Surrogate-model predictions

| Formula | Space group | Case | Functional | Binding energy Eb (isolated defects minus complex) for As_C⁺ + Si_C⁰ → (As_C–Si_C)⁺ [eV] |
|---|---|---|---|---|
| 4H-SiC | P63mc | As on C's site next to Si on C's site | estimated HSE06 | -0.07 |